These calculated values have been blurred a little, so none is exact

We ran approximate hybrid DFT (HSE06) on La on Hf's site next to Si on Hf's site in HfO2 (Pca21) (remark: the host may rearrange around La_Hf–Si_Hf(+1); the host may rearrange around La_Hf–Si_Hf(+2)) and found that its transition level above valence band (+2/+1) is -0.12 eV.